Machine-learning estimates.

ML-DFT (r2SCAN) run on rhombohedral Sc4MnRh4Ga in R-3m finished: N(E_F) = 0.402 per eV per atom
ML-r²SCAN+rVV10 with HSE06 band edges run on tetragonal Ga2AsP (001) [zincblende (100)] covered by trigonal BeF2 (10-10) finished: conduction band step from Ga2AsP to BeF2 = 2.77 eV
ML-r²SCAN+U run on orthorhombic NdCo2AsO7 in Cmcm finished: valence-band separation E_v1 − E_v2 within the VBM spin channel = 0.012 eV
ML-r²SCAN+rVV10 and r²SCAN run on Ba2BeBiSb in Cmc21 finished: highest shear-mode piezoelectric charge coefficient = 25.1 pC/N